Machine-learning estimates, not calculations

| formula | method | remark | ideal work of separation [J m-2] |
|---|---|---|---|
| CaO(110) (rock salt structure)–Li(110) interface | surrogate r2SCAN+rVV10 | this method failed a lab check: a work of adhesion's change between two substrates | 1.47 |
| cubic ZrB$_{12}$(100)/TiSi$_2$(010) (Cmcm) interface | surrogate r2SCAN+rVV10 | - | 4.11 |
| C15 YNi$_2$(111)/γ′-Cu$_3$Al(021) interface | surrogate r2SCAN+rVV10 | - | 3.23 |
| hexagonal ZrB$_2$(0001)/hexagonal Zr(0001) interface | surrogate r2SCAN+rVV10 | - | 8.02 |
| cubic SrHg(111)/rock-salt TbAs(100) interface | surrogate r2SCAN+rVV10 | - | 1.19 |
| monoclinic Te$_2$O$_5$(001)/rhombohedral MgPdF$_6$(01-12) interface | surrogate r2SCAN+rVV10 | - | 1.05 |
| bcc W(100)/wurtz-stannite Cu$_2$CdSiSe$_4$(010) interface | surrogate r2SCAN+rVV10 | this method failed a lab check: work of separation | 2.49 |
| Nb$_2$C(01−11) (anti-CdI2 structure)–Al(111) interface | surrogate r2SCAN+rVV10 | this method has passed no lab check, and failed one on pairs that react | 3.07 |